# Neural-network predictions for known or invented materials

La12AlGa3O24 (Pbcm) / ML-r2SCAN + spin-orbit coupling / conduction spin splitting 0.0 meV
HgLaGeF6 (P4_2nm, tetragonal) / ML-r2SCAN + spin-orbit coupling / conduction spin splitting 0.6 meV
RbCeCdSe3 (Cmcm) / ML-r2SCAN + spin-orbit coupling / conduction spin splitting 0.0 meV
Zr2I3F3 (P-62m) / ML-r2SCAN + spin-orbit coupling / conduction spin splitting 0.1 meV
Zr3N4 (Fd-3m) / ML-r2SCAN + spin-orbit coupling / conduction spin splitting 0.0 meV
Na4CdP2 (Cc) / ML-r2SCAN + spin-orbit coupling / conduction spin splitting 0.0 meV
SrAl5O7F3 (Imma, orthorhombic) / ML-r2SCAN + spin-orbit coupling / conduction spin splitting 0.0 meV
Ga5Te5Br (Pmn2_1, orthorhombic) / ML-r2SCAN + spin-orbit coupling / conduction spin splitting 16.0 meV
SrZnS2 (Pnma) / ML-r2SCAN + spin-orbit coupling / conduction spin splitting 0.0 meV
C4H8Ga4O2Se (Cmcm, orthorhombic) / ML-r2SCAN + spin-orbit coupling / conduction spin splitting 0.0 meV
C5H10CuO6 (P2_1, monoclinic) / ML-r2SCAN + spin-orbit coupling / conduction spin splitting 0.1 meV
ScMnGa5NO9 (R3) / ML-r2SCAN + spin-orbit coupling / conduction spin splitting 0.0 meV
Fr6SnCl8 (R-3, rhombohedral) / ML-r2SCAN + spin-orbit coupling / conduction spin splitting 0.0 meV
NaTlAl2Cl8 (P3m1, trigonal) / ML-r2SCAN + spin-orbit coupling / conduction spin splitting 38.6 meV
Rb2LiGdCl6 (Fm-3m, cubic) / ML-r2SCAN + spin-orbit coupling / conduction spin splitting 0.0 meV
SrGe2Br6 (C2/m) / ML-r2SCAN + spin-orbit coupling / conduction spin splitting 0.0 meV